| Compound | Space group | Case | Functional | Remark | Result |
|---|---|---|---|---|---|
| β-AlIn0.5Ga0.5O3/β-AlGaO3 heterojunction grown on β-Al0.25Ga1.75O3(−201) | - | - | an ML model of a dielectric-dependent hybrid+SOC | this method failed a lab check | conduction band offset of β-AlGaO3 with respect to β-AlIn0.5Ga0.5O3 0.60 eV |
| OS | Fddd | - | ML-r2SCAN+rVV10 | - | hole mass 1.76 m_0 |
| RuSrO5 | P21/c | - | ML-r²SCAN | - | predicted energy gap 0.83 eV |
| Ra2AgIO6 | Fm-3m | - | ML-r²SCAN | - | hole mass 1.29 m_0 |
| 4H-SiC channel with an a-Si3N4 dielectric | - | - | ML-r2SCAN with hybrid band edges | a learned potential made the glass; this method failed a lab check | conduction band offset of Si3N4 with respect to 4H-SiC 1.37 eV |
| Ir2RuNb (111) | P4/mmm | - | ML-r²SCAN | - | workfunction 4.96 eV |
| Sn2OF2 | P1 | - | ML-r²SCAN | - | hole mass 1.42 m_0 |
| Al0.3125Ga0.6875Sb/Hg0.25Cd0.75Se heterojunction grown on InP(001) | - | - | ML-HSE06+SOC | this method failed a lab check | valence band offset of Al0.3125Ga0.6875Sb with respect to Hg0.25Cd0.75Se 1.23 eV |
| Cr3Ga in contact with Ga2AsP(110) | - | - | ML-r²SCAN | - | energy per unit interface area 1.62 J/m2 |
| LaN (100) | Fm-3m | - | ML-LDA | - | workfunction 2.79 eV |
| amorphous Ge15Sb16Se45Te24 | - | - | ML-r2SCAN with HSE06's shift | a learned potential made the glass; this method failed a lab check | predicted Tauc-plot optical bandgap 1.15 eV |
| Ag | P63/mmc | Al as a dilute alloying solute | ML-r²SCAN | - | solution enthalpy referenced to the pure solute element -0.16 eV |